Estimates for ideal, clean interfaces

## P63/mmc V2GaC(0001) on Pnma BaI2(001)
ML-predicted r2SCAN+rVV10 results
remark: this method failed a lab check: work of separation
W_sep: 0.95 J/m^2

## hexagonal InN(10-10)/orthorhombic V2MoO8(010)
ML-predicted r2SCAN+rVV10 results
W_sep: 1.47 J/m^2

## P-3m1 SiTe2(01-11) on R-3m Bi2Te3(0001)
ML-predicted r2SCAN+rVV10 results
remark: this method failed a lab check: work of separation
W_sep: 0.18 J/m^2

## P63/mmc PdTe(0001) on P21/m HfSe3(001)
ML-predicted r2SCAN+rVV10 results
remark: this method failed a lab check: work of separation
W_sep: 0.71 J/m^2

## hexagonal LiPd(0001)/cubic YP(100)
ML-predicted r2SCAN+rVV10 results
W_sep: 1.85 J/m^2

## P63/mmc NiAs(10-10) on P-3m1 HfS2(0001)
ML-predicted r2SCAN+rVV10 results
remark: this method failed a lab check: work of separation
W_sep: 0.28 J/m^2

## Im-3m W(100) on Fm-3m HfO2(111)
ML-predicted r2SCAN+rVV10 results
remark: this method failed a lab check: work of separation
W_sep: 2.49 J/m^2

## P3121 BeF2(10-10) on R-3c AlF3(01-12)
ML-predicted r2SCAN+rVV10 results
W_sep: 2.1 J/m^2